Values estimated by a neural network (not simulated directly).

According to ML-DFT (r2SCAN), EuY<sub>6</sub>Ge<sub>5</sub>Pd<sub>6</sub>Ru<sub>2</sub> (P-1, no. 2) has an elastic constant C<sub>11</sub> of 161 GPa.
According to ML-DFT (r2SCAN), Zr<sub>5</sub>PtSb<sub>3</sub> (Pmn2<sub>1</sub>, no. 31) has a transverse sound velocity of 2.61 km/s.
According to ML-DFT (r2SCAN), MnPtCu<sub>2</sub> (R-3m, no. 166) has a magnetization of 0.013 T.
At the ML-r2SCAN+rVV10 level, NaLaCd2Te2Se2 (P-3m1) shows an E<sub>coh</sub> per atom of 3.51 eV atom⁻¹.
According to ML-DFT (r2SCAN), Ti5Ni4Pt (P4/mmm) has a θ<sub>D</sub> of 366 K.
According to ML-DFT (r2SCAN), Ba<sub>4</sub>NiSn<sub>8</sub>Au<sub>3</sub> (Amm2, no. 38) has an Im ε<sub>inter</sub> at ħω = 0.75 eV of 35.4.
According to ML-DFT (r2SCAN), CsIr2Al9 (I41/amd) has a DFT+SOC formation energy of -0.48 eV atom⁻¹.
According to ML-DFT (r2SCAN), K<sub>2</sub>CrCuH<sub>6</sub> (P-3m1, no. 164) has a hole eff. mass (ab plane) of 16.5 m_e.